Calculated results with some random noise added

formula & symmetry & system & functional & remark & result \\
\hline
zinc-blende GaSb & - & interstitial Pt diffusion, neutral charge state & approximate HSE06 & - & barrier to long-range migration in three dimensions 0.47 eV \\
rock-salt MgO & - & O-vacancy-assisted migration of O-site S, neutral charge state & approximate HSE06 & - & barrier to long-range migration in three dimensions 4.96 eV \\
corundum Al$_2$O$_3$ & - & Al-vacancy-assisted migration of Al-site Sc, 3- charge state & approximate HSE06 & - & barrier to long-range migration in three dimensions 2.81 eV \\
InGaAs2 & P-4m2 & N migration by the interstitial mechanism, ordered zinc-blende, charge 0, unpaired electrons: 1 & approximate HSE06 & In r2SCAN, at the highest saddle, a mostly filled level lies 0.45 eV above the host's conduction edge, so with that method's gap the defect may not hold this charge there & migration energy for two-dimensional diffusion in the (0 0 1) plane 0.71 eV \\
wurtzite GaN & - & interstitial B diffusion, 1+ charge state & approximate HSE06 & - & migration energy for two-dimensional diffusion in the (0 0 1) plane 1.11 eV \\
GeO2 & P3121 & Br migration by the interstitial mechanism, α-quartz, charge +1 & approximate r²SCAN & - & barrier to migration in the [0 0 1] direction 0.96 eV \\
tetragonal SnO & - & interstitial Sb diffusion, 1- charge state & approximate r²SCAN & - & migration energy for two-dimensional diffusion in the (0 0 1) plane 0.36 eV \\
Ru & P63/mmc & Re migration by the vacancy mechanism, hcp, on Ru's site, paired with a vacancy of Ru & approximate r²SCAN & - & barrier to long-range migration in three dimensions 2.16 eV \\
polar orthorhombic HfO$_2$ & - & interstitial F diffusion, 1- charge state & approximate r²SCAN & - & barrier to migration in the [1 0 0] direction 1.05 eV \\
zinc-blende ZnS & - & interstitial La diffusion, 3+ charge state & approximate r²SCAN & - & barrier to long-range migration in three dimensions 1.08 eV \\
fcc Ag & - & Ag-vacancy-assisted migration of Ag-site Pd & approximate r²SCAN & - & barrier to long-range migration in three dimensions 0.8 eV \\
LaAlO3 & R-3c & Ar migration by the interstitial mechanism, rhombohedral, charge 0 & approximate r²SCAN & - & barrier to long-range migration in three dimensions 0.92 eV \\
BAs & F-43m & C migration by the interstitial mechanism, zinc-blende, charge 0, unpaired electrons: 2 & approximate r²SCAN & If the spin changes on the way, to 0 unpaired electrons, the barrier in r2SCAN could be as low as 0.84 eV; If the spin changes on the way, to 0 unpaired electrons, the barrier in HSE06 could be as low as 0.78 eV & barrier to long-range migration in three dimensions 1.59 eV \\
zinc-blende BN & - & N-vacancy-assisted migration of N-site O, 2+ charge state & approximate HSE06 & The guest and the vacancy have formal charges of one sign, so they may repel, and be kept together only by the definition & barrier to long-range migration in three dimensions 6.97 eV \\
anatase TiO$_2$ & - & Ti-vacancy-assisted migration of Ti-site W, 2- charge state & approximate HSE06 & - & barrier to migration in the [1 0 0] direction 2.85 eV \\
AlAs & F-43m & Ge migration by the vacancy mechanism, zinc-blende, on Al's site, paired with a vacancy of Al, charge -2 & approximate r²SCAN & - & barrier to long-range migration in three dimensions 2.24 eV \\
La2O3 & P-3m1 & Li migration by the interstitial mechanism, hexagonal, charge +1 & approximate r²SCAN & The lowest form's or the saddle's largest moves, in the smaller cell and then in HSE06, add up to over 0.8 Å, so HSE06's value is less sure & migration energy for two-dimensional diffusion in the (0 0 1) plane 0.13 eV \\
CdTe & F-43m & Mg migration by the interstitial mechanism, zinc-blende, charge +2 & approximate r²SCAN & - & barrier to long-range migration in three dimensions 0.28 eV \\
wurtzite BeO & - & interstitial N diffusion, 3- charge state & approximate r²SCAN & - & barrier to long-range migration in three dimensions 3.16 eV \\
Si3N4 & P63/m & Zn migration by the interstitial mechanism, β-phase, charge 0 & approximate HSE06 & - & barrier to migration in the [0 0 1] direction 0.09 eV \\
bcc Mo & - & Mo-vacancy-assisted migration of Mo-site In & approximate r²SCAN & - & barrier to long-range migration in three dimensions 1.4 eV \\
bixbyite Sc$_2$O$_3$ & - & interstitial Br diffusion, 1+ charge state & approximate r²SCAN & - & barrier to long-range migration in three dimensions 1.8 eV \\
monoclinic ZrO$_2$ & - & O-vacancy-assisted migration of O-site F, 3+ charge state & approximate r²SCAN & The guest and the vacancy have formal charges of one sign, so they may repel, and be kept together only by the definition & migration energy for two-dimensional diffusion in the (1 0 0) plane 1.24 eV \\
diamond-cubic Si & - & Si-vacancy-assisted migration of Si-site B, 1- charge state, unpaired electrons: 2 & approximate HSE06 & - & barrier to long-range migration in three dimensions 1.85 eV \\
rock-salt TiN & - & Ti-vacancy-assisted migration of Ti-site Si & approximate r²SCAN & The lowest form has the vacancy as far from the guest as the definition allows, so they may repel, and be kept together only by the definition & barrier to long-range migration in three dimensions 4.15 eV \\
ordered crystalline InGaZnO$_4$ & - & interstitial Co diffusion, 2+ charge state, unpaired electrons: 3 & approximate r²SCAN & - & barrier to migration in the [0 1 0] direction 0.12 eV \\